Learned estimates of DFT results for possibly hypothetical materials (not calculations):

When La₃Ru₂Au₇ (space group Cmmm) is calculated with ML-r2SCAN meta-GGA, the imaginary part of the interband dielectric function at 0.75 eV is 40.8.
When LaLi₂Hf₂ (space group P4/nmm) is calculated with ML-r2SCAN meta-GGA, the imaginary part of the interband dielectric function at 0.75 eV is 48.9.
When HfZrGa₂SiRuPt₂ (space group P4/nmm) is calculated with ML-r2SCAN meta-GGA, the imaginary part of the interband dielectric function at 0.75 eV is 19.6.
We ran ML-r2SCAN meta-GGA on HfRu₅Fe₄ (space group P4/mmm) and found that its imaginary part of the interband dielectric function at 0.75 eV is 58.
We ran ML-r2SCAN meta-GGA on La₅Th₅Ni₄Pd₄Au₄ (space group P1) and found that its imaginary part of the interband dielectric function at 0.75 eV is 55.
We ran ML-r2SCAN meta-GGA on Y₂Nb₂AlPt (space group P6₃/mmc) and found that its imaginary part of the interband dielectric function at 0.75 eV is 50.6.
We ran ML-r2SCAN+rVV10 on Sr2ZnBi5 (space group I4mm) and found that its imaginary part of the interband dielectric function at 0.75 eV is 66.
We ran ML-r2SCAN meta-GGA on RaCu₄Sb₂ (space group R3̄m) and found that its imaginary part of the interband dielectric function at 0.75 eV is 8.8.